Estimated by a model fitted to DFT

B on C's site next to interstitial Fe in 4H-SiC (P63mc) was studied in surrogate HSE, where its E_b for B(C)^0 + Fe(i)^+2 ⇌ (B(C)-Fe(i))^+2 (energy cost of separating the pair) equals 1.75 eV.

Within estimated HSE, Fe on Hf's site next to N on O's site in HfO2 (Pca21) is found to have an E_b for neutral defects (energy cost of separating the pair) of 1.34 eV.

A complex of a substitutional B dopant and a substitutional Ga dopant in diamond cubic Si (Fd-3m) was studied in ML-HSE (remark: shallow levels aren't counted), where its (-2/-1) level relative to the valence band maximum equals 0.44 eV.

Within estimated HSE, a complex of Y incorporated on the In sublattice and Cr at an interstitial site in bixbyite In2O3 (Ia-3) (remark: shallow levels aren't counted) is found to have a donor ionization energy (0/+1) of 0.03 eV.

Within ML-estimated HSE, a complex of Ta incorporated on the Zr sublattice and Ta incorporated on the Zr sublattice in monoclinic ZrO2 (remark: shallow levels aren't counted) is found to have an acceptor ionization energy (-1/0) of 5.19 eV.

A complex of C incorporated on the B sublattice and P incorporated on the B sublattice in c-BN was studied in ML-estimated HSE, where its E_b for neutral defects (energy cost of separating the pair) equals 1.24 eV.

Within ML-predicted HSE, a complex of Fe incorporated on the Si sublattice and Re incorporated on the Si sublattice in zircon (ZrSiO4) (remark: shallow levels aren't counted) is found to have a (0/+1) level relative to the valence band maximum of 3.27 eV.

Within ML-HSE, a complex of B incorporated on the Si sublattice and N at an interstitial site in zinc-blende Si0.5Ge0.5 (F-43m) (alloy with ordered site occupancy) is found to have an E_b for neutral defects (energy cost of separating the pair) of 1.12 eV.

Interstitial Al (Al(i)) diffusion in zinc-blende InP (q=+1) was studied in ML-HSE, where its migration barrier equals 1.26 eV.

Within ML-estimated HSE, a complex of Sr incorporated on the Ga sublattice and Zr incorporated on the Ga sublattice in monoclinic Ga2O3 (remark: shallow levels aren't counted) is found to have a (0/+1) level relative to the valence band maximum of 0.6 eV.

Interstitial Cu (Cu(i)) diffusion in wurtzite GaN (q=+2) was studied in ML-predicted r²SCAN, where its migration barrier equals 0.78 eV.

Within ML-predicted HSE, Li on Al's site next to interstitial O in α-Al2O3 (R-3c) is found to have an E_b for Fermi level in the middle of the gap (energy cost of separating the pair) of 0.63 eV.

Within estimated r²SCAN, diffusion of N-site In via N vacancies in rock-salt TiN is found to have a migration barrier of 4.61 eV.

A complex of Ge incorporated on the Zr sublattice and a vacant O site in ordered Hf0.5Zr0.5O2 (Pc) (alloy with ordered site occupancy) was studied in ML-predicted HSE (remark: shallow levels aren't counted), where its (-2/-1) level relative to the valence band maximum equals 4.43 eV.

A complex of Nb incorporated on the Si sublattice and O incorporated on the N sublattice in β-Si3N4 (P63/m) was studied in estimated HSE, where its E_b for Nb(Si)^-2 + O(N)^-1 ⇌ (Nb(Si)-O(N))^-3 (energy cost of separating the pair) equals 1.72 eV.

Within estimated HSE, a complex of a vacant La site and Mn at an interstitial site in A-La2O3 (remark: shallow levels aren't counted) is found to have a (+2/+3) level relative to the valence band maximum of 0.96 eV.

Within ML-HSE, Nb on Ga's site next to Se on As's site in zinc-blende GaAs (F-43m) is found to have an E_b for Nb(Ga)^+1 + Se(As)^+1 ⇌ (Nb(Ga)-Se(As))^+2 (energy cost of separating the pair) of -0.23 eV.

Within estimated HSE, a complex of B incorporated on the Ge sublattice and Ti incorporated on the Ge sublattice in rutile GeO2 (P42/mnm) is found to have an E_b for B(Ge)^-1 + Ti(Ge)^0 ⇌ (B(Ge)-Ti(Ge))^-1 (energy cost of separating the pair) of 0.15 eV.

Within estimated HSE, a complex of Ag incorporated on the Mo sublattice and Cl incorporated on the S sublattice in 2H-MoS2 (P63/mmc) is found to have an E_b for Ag(Mo)^-2 + Cl(S)^0 ⇌ (Ag(Mo)-Cl(S))^-2 (energy cost of separating the pair) of 1.5 eV.

Sr on Si's site next to Ti on Hf's site in HfSiO4 (I41/amd) was studied in ML-HSE, where its E_b for Sr(Si)^0 + Ti(Hf)^0 ⇌ (Sr(Si)-Ti(Hf))^0 (energy cost of separating the pair) equals 1.16 eV.

Cl on Ge's site next to Y on Ge's site in diamond-cubic Ge (Fd-3m) was studied in ML-estimated HSE, where its E_b for neutral defects (energy cost of separating the pair) equals 2.17 eV.

A complex of Nb incorporated on the Y sublattice and Ni at an interstitial site in cubic Y2O3 was studied in ML-HSE (remark: shallow levels aren't counted), where its (0/+1) level relative to the valence band maximum equals 4.1 eV.

A complex of Fe incorporated on the La sublattice and In incorporated on the Al sublattice in rhombohedral perovskite AlLaO3 was studied in ML-estimated HSE, where its E_b for neutral defects (energy cost of separating the pair) equals 0.22 eV.

Na on Al's site next to a vacancy of Al in wurtzite AlN (P63mc) was studied in ML-HSE, where its E_b for Na(Al)^-2 + Va(Al)^0 ⇌ (Na(Al)-Va(Al))^-2 (energy cost of separating the pair) equals 0.48 eV.